Machine-learning estimates, not calculations

GeO2 (P3121), Ba on interstitial sites in the +2 charge state, α-quartz by ML-estimated r2SCAN → migration energy 0.43 eV
4H-SiC, Sc substituting for Si as a nearest neighbour of an interstitial Li atom by ML-HSE06 (remark: shallow levels aren't counted) → E_C − ε(+1/0) 3.02 eV
hexagonal La2O3, substitutional C on the La site directly beside one Al atom in place of a host La atom by ML-estimated HSE06 → binding energy in the neutral charge state 0.62 eV
C (Fd-3m), Mg_C-F_i complex by surrogate HSE06 → binding energy for all-neutral constituents 4.57 eV